{"compound": "SbI3 (0001) with a CaCO3 (10-14) overlayer", "method": "ML-r2SCAN+rVV10 with HSE06 band edges", "conduction offset (film less substrate) [eV]": 3.92}
{"compound": "LiCl (100) with a LiBr (100) overlayer, lattice match 2", "method": "ML-r2SCAN+rVV10 with HSE06 band edges", "conduction offset (film less substrate) [eV]": -0.72}
{"compound": "BeS (110) with a RbLaS2 (10-11) overlayer", "method": "ML-r2SCAN+rVV10 with HSE06 band edges", "conduction offset (film less substrate) [eV]": 0.07}
{"compound": "BaCu2Se2 (100) with a ZnSe (110) overlayer", "method": "ML-r2SCAN+rVV10 with HSE06 band edges", "conduction offset (film less substrate) [eV]": -0.13}
{"compound": "P2/c YTaO4(001) on F-43m CdS(111)B, fit 3", "method": "ML-r2SCAN+rVV10 with HSE06 band edges", "conduction offset (film less substrate) [eV]": 1.17}
{"compound": "Cmc21 Ge2ON2(110) on Fm-3m SnTe(100)", "method": "ML-r2SCAN+rVV10 with HSE06 band edges", "conduction offset (film less substrate) [eV]": 1.12}
{"compound": "CaTiO3 (001) with a NaCl (100) overlayer", "method": "ML-r2SCAN+rVV10 with HSE06 band edges", "conduction offset (film less substrate) [eV]": 2.23}
{"compound": "SnO2 (101) with a LaInO3 (110) overlayer", "method": "ML-r2SCAN+rVV10 with HSE06 band edges", "conduction offset (film less substrate) [eV]": 1.93}
{"compound": "Fm-3m CaO(100) on Fdd2 Sr3As4(010)", "method": "ML-r2SCAN+rVV10 with HSE06 band edges", "conduction offset (film less substrate) [eV]": 2.02}
{"compound": "MoSe2 (0001) with a RbBr (110) overlayer", "method": "ML-r2SCAN+rVV10 with HSE06 band edges", "conduction offset (film less substrate) [eV]": 2.69}
{"compound": "InSb (110) with a ZnSe (110) overlayer", "method": "ML-r2SCAN+rVV10 with HSE06 band edges", "conduction offset (film less substrate) [eV]": 1.00}
{"compound": "Ba5Ta4O15 (0001) with a ZrCl2 (0001) overlayer", "method": "ML-r2SCAN+rVV10 with HSE06 band edges", "conduction offset (film less substrate) [eV]": -1.31}